Neural-network predictions for materials that may not exist (not simulated directly)

We ran ML-r2SCAN on the strontium zinc germanide Sr3ZnGe3 [C2/m] and found that its shear sound velocity is 2.63 km/s.
When the niobium silicide Nb8Si [I4/mmm] is calculated with ML-r2SCAN, the smallest principal Drude plasma energy ħω_p is 3.87 eV.